Estimated by a model fitted to DFT

Interstitial Cr atoms with charge +3 in CdTe in F-43m (zinc-blende) was studied in ML-r2SCAN, where its migration energy equals 0.98 eV.
Within surrogate HSE06, Ga(i) [+3] in Y3Al5O12 (garnet) is found to have a rate-limiting migration barrier of 0.78 eV.
Within ML-estimated r2SCAN, interstitial P diffusion in HfO2 in Pca21 (polar orthorhombic, charge +3) is found to have a migration barrier of 1.41 eV.
Within ML-r2SCAN, S_i [+2] in tetragonal ZrO2 is found to have a migration enthalpy of 1.36 eV.